ML estimates for real and hypothetical materials.

Formula  Theory  Remark  Predicted Tauc bandgap Eg [eV]
Si0.57B0.29Al0.14Ox glass  ML-r2SCAN with HSE06's shift  a learned potential made the glass; this method failed a lab check  7.54
Hf-Al-O-N glass (cation ratio Hf:Al = 71:29, N/(N+O) = 0.41)  ML-r2SCAN with HSE06's shift  a learned potential made the glass; this method failed a lab check  3.60
Ta0.69Al0.2Ge0.11Ox glass  ML-r2SCAN with HSE06's shift  a learned potential made the glass; this method failed a lab check  4.81
Ge0.39Ga0.27Ta0.19W0.15Ox glass  ML-r2SCAN with HSE06's shift  a learned potential made the glass; this method failed a lab check  4.52
Ag–Ga–Se glass (13 at.% Ag, 11 at.% Ga and 76 at.% Se)  ML-r2SCAN with HSE06's shift  a learned potential made the glass; this method failed a lab check  0.94
Nb0.6Ti0.22Al0.18Ox glass  ML-r2SCAN with HSE06's shift  a learned potential made the glass; this method failed a lab check  4.18
Ga–As–Se glass (54 at.% Ga, 22 at.% As and 24 at.% Se)  ML-r2SCAN with HSE06's shift  a learned potential made the glass; this method failed a lab check  1.02
Si-Ca-O-N glass (cation ratio Si:Ca = 89:11, N/(N+O) = 0.9)  ML-r2SCAN with HSE06's shift  a learned potential made the glass; this method failed a lab check  4.57
Ga–Sn–Te glass (23 at.% Ga, 11 at.% Sn and 66 at.% Te)  ML-r2SCAN with HSE06's shift  a learned potential made the glass; this method failed a lab check  0.58
Y-Pb-Si-O-N glass (cation ratio Y:Pb:Si = 59:22:19, N/(N+O) = 0.31)  ML-r2SCAN with HSE06's shift  a learned potential made the glass; this method failed a lab check  3.13
Ga–In–S glass (72 at.% Ga, 19 at.% In and 9 at.% S)  ML-r2SCAN with HSE06's shift  a learned potential made the glass; this method failed a lab check  0.78
Ge–Sb–Se glass (4 at.% Ge, 17 at.% Sb and 79 at.% Se)  ML-r2SCAN with HSE06's shift  a learned potential made the glass; this method failed a lab check  1.31
Si-B-W-O-N glass (cation ratio Si:B:W = 66:26:8, N/(N+O) = 0.7)  ML-r2SCAN with HSE06's shift  a learned potential made the glass; this method failed a lab check  3.87
Ge–Si–Te–S glass (41 at.% Ge, 8 at.% Si, 36 at.% Te and 15 at.% S)  ML-r2SCAN with HSE06's shift  a learned potential made the glass; this method failed a lab check  0.58
Ge–Si–Te–Se glass (18 at.% Ge, 18 at.% Si, 12 at.% Te and 52 at.% Se)  ML-r2SCAN with HSE06's shift  a learned potential made the glass; this method failed a lab check  1.44
amorphous Ge5Te84Se11  ML-r2SCAN with HSE06's shift  a learned potential made the glass; this method failed a lab check  0.54
amorphous Si36Li28Hf24B12 oxide  ML-r2SCAN with HSE06's shift  a learned potential made the glass; this method failed a lab check  6.22
amorphous Al47Hf35Y18 oxynitride with 30% N  ML-r2SCAN with HSE06's shift  a learned potential made the glass; this method failed a lab check  4.05
amorphous Zr52Al23Ti15C10 oxide  ML-r2SCAN with HSE06's shift  a learned potential made the glass; this method failed a lab check  4.41
Hf-Zr-Al-O-N glass (cation ratio Hf:Zr:Al = 43:33:24, N/(N+O) = 0.37)  ML-r2SCAN with HSE06's shift  a learned potential made the glass; this method failed a lab check  3.49
Na-Si-O-N glass (cation ratio Na:Si = 57:43, N/(N+O) = 0.43)  ML-r2SCAN with HSE06's shift  a learned potential made the glass; this method failed a lab check  4.08
Ag–Ge–Te–S glass (5 at.% Ag, 9 at.% Ge, 55 at.% Te and 31 at.% S)  ML-r2SCAN with HSE06's shift  a learned potential made the glass; this method failed a lab check  0.59
Si–As–Te–S glass (8 at.% Si, 12 at.% As, 70 at.% Te and 10 at.% S)  ML-r2SCAN with HSE06's shift  a learned potential made the glass; this method failed a lab check  0.69
As–Sb–Te–Se glass (40 at.% As, 16 at.% Sb, 16 at.% Te and 28 at.% Se)  ML-r2SCAN with HSE06's shift  a learned potential made the glass; this method failed a lab check  0.94
Nb0.45Ta0.32Ga0.13Ti0.1Ox glass  ML-r2SCAN with HSE06's shift  a learned potential made the glass; this method failed a lab check  4.28
Mo–Ba–Se glass (56 at.% Mo, 36 at.% Ba and 8 at.% Se)  ML-r2SCAN with HSE06's shift  a learned potential made the glass; this method failed a lab check  2.15
amorphous Al40Ta31Ir24Si5 oxide  ML-r2SCAN with HSE06's shift  a learned potential made the glass; this method failed a lab check  4.35
Ge–Sb–Te glass (35 at.% Ge, 37 at.% Sb and 28 at.% Te)  ML-r2SCAN with HSE06's shift  a learned potential made the glass; this method failed a lab check  0.27
Ga–Te glass (14 at.% Ga and 86 at.% Te)  ML-r2SCAN with HSE06's shift  a learned potential made the glass; this method failed a lab check  0.60
hafnium silicon titanium oxide glass (Si/(Hf+Si+Ti) = 0.25, Ti/(Hf+Si+Ti) = 0.24)  ML-r2SCAN with HSE06's shift  a learned potential made the glass; this method failed a lab check  4.39
Li0.38Hf0.34Mg0.28Ox glass  ML-r2SCAN with HSE06's shift  a learned potential made the glass; this method failed a lab check  5.47
amorphous Si48Al34P18 oxide  ML-r2SCAN with HSE06's shift  a learned potential made the glass; this method failed a lab check  6.94